{"compound": "Ba3I8In2O4Rb2", "space_group": "No. 2", "method": "ML-r²SCAN+rVV10", "elastic constant (C66) [GPa]": 8.3}
{"compound": "Ga2Rh", "space_group": "No. 63", "method": "ML-r²SCAN", "elastic constant (C66) [GPa]": 77.6}
{"compound": "AgGa3Pd4", "space_group": "No. 10", "method": "ML-r²SCAN", "elastic constant (C66) [GPa]": 54.3}
{"compound": "MgMoPt", "space_group": "No. 44", "method": "ML-r²SCAN", "elastic constant (C66) [GPa]": 109.3}
{"compound": "Al5RhSc3Zn4", "space_group": "No. 123", "method": "ML-r²SCAN", "elastic constant (C66) [GPa]": 68.3}
{"compound": "Ag4Ga3Sr16Zn", "space_group": "No. 123", "method": "ML-r²SCAN", "elastic constant (C66) [GPa]": 13.1}
{"compound": "Au2Ho2In", "space_group": "No. 107", "method": "ML-r²SCAN", "elastic constant (C66) [GPa]": 46.0}
{"compound": "PbHg2F8", "space_group": "I-42m", "method": "ML-r²SCAN", "elastic constant (C66) [GPa]": 13.0}
{"compound": "HfO8Se2", "space_group": "No. 62", "method": "ML-r²SCAN", "elastic constant (C66) [GPa]": 35.5}
{"compound": "CFe2Ge2Tb2", "space_group": "No. 12", "method": "ML-r²SCAN", "elastic constant (C66) [GPa]": 63.1}
{"compound": "F5GaIn2", "space_group": "No. 107", "method": "ML-r²SCAN+rVV10", "elastic constant (C66) [GPa]": 7.5}
{"compound": "CoLaNaO6Ta", "space_group": "No. 4", "method": "ML-r²SCAN+U", "elastic constant (C66) [GPa]": 94.4}
{"compound": "AuBa2Ir3Mn4", "space_group": "No. 115", "method": "ML-r²SCAN", "elastic constant (C66) [GPa]": 32.0}
{"compound": "Pt2RhSc", "space_group": "No. 123", "method": "ML-r²SCAN", "elastic constant (C66) [GPa]": 139.4}
{"compound": "Fe3Cu2Pd6Au", "space_group": "Pm", "method": "ML-r²SCAN", "elastic constant (C66) [GPa]": 69.9}
{"compound": "AsO2SY4", "space_group": "No. 10", "method": "ML-r²SCAN+rVV10", "elastic constant (C66) [GPa]": 68.7}
{"compound": "La5Cr", "space_group": "C2/m", "method": "ML-r²SCAN", "elastic constant (C66) [GPa]": 17.2}
{"compound": "Bi3Ge3Sr2", "space_group": "No. 47", "method": "ML-r²SCAN+rVV10", "elastic constant (C66) [GPa]": 21.7}
{"compound": "Pd2NbHf", "space_group": "P4/mmm", "method": "ML-r²SCAN", "elastic constant (C66) [GPa]": 67.0}
{"compound": "PdV5", "space_group": "No. 65", "method": "ML-r²SCAN", "elastic constant (C66) [GPa]": 71.0}
{"compound": "ScIn(PO4)2", "space_group": "C2/m", "method": "ML-r²SCAN+U", "elastic constant (C66) [GPa]": 55.0}
{"compound": "B4CoMn2Rh2Y2", "space_group": "No. 69", "method": "ML-r²SCAN", "elastic constant (C66) [GPa]": 96.8}
{"compound": "LaO5SrTa", "space_group": "No. 15", "method": "ML-r²SCAN", "elastic constant (C66) [GPa]": 29.1}
{"compound": "AuCuPY", "space_group": "No. 129", "method": "ML-r²SCAN", "elastic constant (C66) [GPa]": 49.8}
{"compound": "InSbTe", "space_group": "No. 29", "method": "ML-r²SCAN", "elastic constant (C66) [GPa]": 15.9}
{"compound": "CaCd4Cs6Se10Si", "space_group": "No. 40", "method": "ML-r²SCAN+rVV10", "elastic constant (C66) [GPa]": 11.3}
{"compound": "Cr5Mo11", "space_group": "No. 6", "method": "ML-r²SCAN", "elastic constant (C66) [GPa]": 104.9}
{"compound": "NiPdSc", "space_group": "No. 74", "method": "ML-r²SCAN", "elastic constant (C66) [GPa]": 52.5}
{"compound": "Hf2MoCu", "space_group": "P4/mmm", "method": "ML-r²SCAN", "elastic constant (C66) [GPa]": 52.1}
{"compound": "Ag2F8Te", "space_group": "No. 23", "method": "ML-r²SCAN", "elastic constant (C66) [GPa]": 5.7}
{"compound": "Pd5Ti", "space_group": "No. 65", "method": "ML-r²SCAN", "elastic constant (C66) [GPa]": 102.7}
{"compound": "Ga5Ni2TeP3Se4", "space_group": "P1", "method": "ML-r²SCAN+rVV10", "elastic constant (C66) [GPa]": 31.3}